Learned estimates of DFT results for possibly hypothetical materials (not first-principles results).

Calculations on cubic RaH₂ [Fm3̄m, cubic] with ML-r²SCAN yield a modulus of rigidity of 16 GPa.